Estimated by a model fitted to DFT

## fcc copper(100)/rock-salt holmium nitride (100) junction
ML-predicted r2SCAN+rVV10 results
remark: this method failed a lab check: work of separation
work of separation: 1.8 J/m²

## hexagonal titanium diboride (10-11)/cubic YPt3(110) junction
ML-predicted r2SCAN+rVV10 results
work of separation: 4.3 J/m²

## Fm-3m TiN(100) on Pmn21 Cu3AsS4(010)
ML-predicted r2SCAN+rVV10 results
remark: this method failed a lab check: work of separation
work of separation: 1.1 J/m²

## rhombohedral Ge4As2Te7(0001)/rhombohedral calcium cyanamide (01-12) junction
ML-predicted r2SCAN+rVV10 results
work of separation: 0.4 J/m²